- amorphous Hf–Ir–Au (59 at.% Hf, 38 at.% Ir and 3 at.% Au): ML-DFT (r2SCAN) (remark: a learned potential made the glass; the modulus is about 15% above a fully relaxed glass's) Young's modulus of elasticity 118 GPa
- amorphous Si₀.₃₅Al₀.₃₃Hf₀.₃₂Ox: ML-r2SCAN+rVV10 (remark: a learned potential made the glass) Young's modulus of elasticity 108 GPa
- amorphous LaAlBOx (La:Al:B = 49:40:11): ML-r2SCAN+rVV10 (remark: a learned potential made the glass) Young's modulus of elasticity 86 GPa
- amorphous Bi₀.₃₈Zr₀.₃₈La₀.₂₄Ox: ML-r2SCAN+rVV10 (remark: a learned potential made the glass) Young's modulus of elasticity 75 GPa
- amorphous S24Sn3Te73: ML-r2SCAN+rVV10 (remark: a learned potential made the glass) Young's modulus of elasticity 18.6 GPa
- amorphous Y–C–N (65 at.% Y, 6 at.% C and 29 at.% N, density 2.391 g/cm³): ML-r2SCAN+rVV10 (remark: a learned potential made the glass) Young's modulus of elasticity 82 GPa
- amorphous Si58Zr21Ta21 oxide: ML-r2SCAN+rVV10 (remark: a learned potential made the glass) Young's modulus of elasticity 71 GPa
- amorphous Al₀.₆B₀.₂₈Si₀.₁₂Ox: ML-r2SCAN+rVV10 (remark: a learned potential made the glass) Young's modulus of elasticity 105 GPa
- amorphous Ti–N (63 at.% Ti and 37 at.% N, density 2.144 g/cm³): ML-r2SCAN+rVV10 (remark: a learned potential made the glass) Young's modulus of elasticity 196 GPa
- amorphous Sn–Se–S (7 at.% Sn, 46 at.% Se and 47 at.% S): ML-r2SCAN+rVV10 (remark: a learned potential made the glass) Young's modulus of elasticity 11.2 GPa
- amorphous Si80Y20 oxide: ML-r2SCAN+rVV10 (remark: a learned potential made the glass) Young's modulus of elasticity 71 GPa
- amorphous Zr₀.₄₆Mg₀.₂₁Ta₀.₂Lu₀.₁₃Ox: ML-r2SCAN+rVV10 (remark: a learned potential made the glass) Young's modulus of elasticity 125 GPa
- amorphous B–C (28 at.% B and 72 at.% C, density 2.440 g/cm³): ML-r2SCAN+rVV10 (remark: a learned potential made the glass) Young's modulus of elasticity 326 GPa
- amorphous aluminum zirconium boron oxynitride (Al₀.₆₄Zr₀.₁₉B₀.₁₇O₀.₇₉₇N₀.₅₃₂): ML-r2SCAN+rVV10 (remark: a learned potential made the glass) Young's modulus of elasticity 157 GPa
- amorphous Si63Mg37 oxynitride with 43% N: ML-r2SCAN+rVV10 (remark: a learned potential made the glass) Young's modulus of elasticity 146 GPa
- amorphous Nb₀.₄₉Si₀.₄₈B₀.₀₃Ox: ML-r2SCAN+rVV10 (remark: a learned potential made the glass) Young's modulus of elasticity 58 GPa